Machine-learning estimates, not calculations

ML-estimated r2SCAN+rVV10 run on VNi3 (001)/Nb5Se4 (110) interface finished: W_sep = 2.57 J m-2
ML-estimated r2SCAN+rVV10 run on Pm-3m LaPd3(110) on P21/m TiS3(001) (remark: this method failed a lab check: work of separation) finished: W_sep = 1.69 J m-2
ML-estimated r2SCAN+rVV10 run on Pm-3n Cr3Si(100) on I41/amd Mo2N(101) finished: W_sep = 5.46 J m-2
ML-estimated r2SCAN+rVV10 run on P63/mmc Hf2S(10-12) on Pna21 MgGeN2(100) (remark: this method failed a lab check: work of separation) finished: W_sep = 2.82 J m-2
ML-estimated r2SCAN+rVV10 run on CuInSe2 (103)/KAuO2 (001) interface finished: W_sep = 0.36 J m-2
ML-estimated r2SCAN+rVV10 run on YZn (110)/AuBr (001) interface (remark: this method failed a lab check: work of separation) finished: W_sep = 2.16 J m-2
ML-estimated r2SCAN+rVV10 run on Im-3m Cr(111) on P43212 Cu2S(100) (remark: this method failed a lab check: work of separation) finished: W_sep = 2.47 J m-2
ML-estimated r2SCAN+rVV10 run on InSe (0001) [P-6m2]/ScVO4 (100) interface finished: W_sep = 0.28 J m-2
ML-estimated r2SCAN+rVV10 run on P63/mmc Mg(0001) on I41md NbP(101) finished: W_sep = 2.1 J m-2
ML-estimated r2SCAN+rVV10 run on Fdd2 Y3Ge5(010) on P-3m1 NiTe2(0001) finished: W_sep = 1.06 J m-2
ML-estimated r2SCAN+rVV10 run on WB2 (10-12)/YPt3 (100) interface finished: W_sep = 4.61 J m-2
ML-estimated r2SCAN+rVV10 run on Ti (0001)/Sb2Te (0001) interface finished: W_sep = 2.3 J m-2
ML-estimated r2SCAN+rVV10 run on Fm-3m HoTe(100) on Immm V3B4(110) finished: W_sep = 2.1 J m-2
ML-estimated r2SCAN+rVV10 run on ScS (100)/ZrH2 (101) interface finished: W_sep = 0.94 J m-2
ML-estimated r2SCAN+rVV10 run on LiC (011)/Zr3GeO8 (001) interface finished: W_sep = 1.05 J m-2
ML-estimated r2SCAN+rVV10 run on Cu(001) on Mo2N(100) (anti-anatase structure) (remark: this method has passed no lab check, and failed one on pairs that react) finished: W_sep = 2.96 J m-2
ML-estimated r2SCAN+rVV10 run on Fddd TiGe2(001) on R-3 CaPtF6(01-12) (remark: this method failed a lab check: work of separation) finished: W_sep = 2.03 J m-2
ML-estimated r2SCAN+rVV10 run on TbHg (100)/HfSi (210) interface finished: W_sep = 2.67 J m-2
ML-estimated r2SCAN+rVV10 run on TmTl (110)/MnTiO3 (0001) interface (remark: this method failed a lab check: work of separation) finished: W_sep = 2.03 J m-2
ML-estimated r2SCAN+rVV10 run on PdCoO2 (0001)/P2O5 (100) interface (remark: this method failed a lab check: work of separation) finished: W_sep = 0.77 J m-2
ML-estimated r2SCAN+rVV10 run on Nb2B3 (111)/MoSi2 (001) interface finished: W_sep = 3.39 J m-2
ML-estimated r2SCAN+rVV10 run on BeTe (110)/CaGa2As2 (11-20) interface finished: W_sep = 0.41 J m-2
ML-estimated r2SCAN+rVV10 run on Ra (110)/MgAu (100) interface finished: W_sep = 1.73 J m-2
ML-estimated r2SCAN+rVV10 run on P63/mmc Ti(10-11) on Pca21 HfO2(110) (remark: this method failed a lab check: work of separation) finished: W_sep = 3.11 J m-2
ML-estimated r2SCAN+rVV10 run on TmAu (100)/TaO2 (110) interface finished: W_sep = 2.78 J m-2
ML-estimated r2SCAN+rVV10 run on CuAu (101)/LaOCl (001) stack (remark: this method failed a lab check: a work of adhesion's change between two substrates) finished: W_sep = 0.46 J m-2
ML-estimated r2SCAN+rVV10 run on Ru5Si3 (010)/Mo (110) interface finished: W_sep = 4.94 J m-2
ML-estimated r2SCAN+rVV10 run on 6H SiC (0001)B/CaTe (100) interface finished: W_sep = 1.16 J m-2
ML-estimated r2SCAN+rVV10 run on BaAg5 (11-21)/ErMg (110) interface finished: W_sep = 1.94 J m-2
ML-estimated r2SCAN+rVV10 run on Im-3m Ra(100) on Pm-3m PrCd(100) finished: W_sep = 1.15 J m-2
ML-estimated r2SCAN+rVV10 run on HfSi2 (001)/IrGe (011) interface finished: W_sep = 2.74 J m-2
ML-estimated r2SCAN+rVV10 run on P6/mmm AlB2(10-11) on Fm-3m PbSe(111) (remark: this method failed a lab check: work of separation) finished: W_sep = 0.38 J m-2